Values estimated by a neural network for possibly hypothetical materials (not first-principles results)

[ML-r2SCAN and HSE06] MgAgF5 (space group C2/c): electronic permittivity = 2.88
[ML-DFT-r2SCAN] CaCu2LaGeTe4 (space group R3m): electronic permittivity = 12.3
[ML-DFT-r2SCAN] Sr2Sn3O8 (space group P6_3mc): electronic permittivity = 3.40
[ML-DFT-r2SCAN] HgBeSe2 (space group Pna2_1): electronic permittivity = 7.67
[ML-DFT-r2SCAN] Na2Pb2US6 (space group C2/m): electronic permittivity by r2SCAN = 6.61
[ML-r2SCAN+U+rVV10 and HSE06] Mn3Ga2F8 (space group C2/m): electronic permittivity = 2.54
[ML-DFT-HSE06] TaIrCuGa (space group F-43m): electronic permittivity = 20.4
[ML-DFT-r2SCAN] In2TeSe2 (space group Cc): electronic permittivity by r2SCAN = 7.65
[ML-DFT-HSE06] Zn2SnS3F2 (space group Pnma): electronic permittivity = 4.22
[ML-DFT-HSE06] Cs3CdVSe5 (space group C2/m): electronic permittivity = 4.25
[ML-DFT-r2SCAN] SnTa2O6 (space group R3): electronic permittivity = 5.10
[ML-DFT-r2SCAN] KSb4F13 (space group I-4): electronic permittivity = 2.63
[ML-DFT-HSE06] C16H16NOP (space group P2_1): electronic permittivity = 2.82
[ML-r2SCAN and r2SCAN+rVV10] Ca2Sr2As2O (space group I4/mmm): electronic permittivity = 6.74
[ML-DFT-r2SCAN] Na3Ca3GaP4 (space group P6_3mc): electronic permittivity by r2SCAN = 6.68
[ML-DFT-r2SCAN] BaZnTi2N4 (space group Pmma): electronic permittivity = 7.84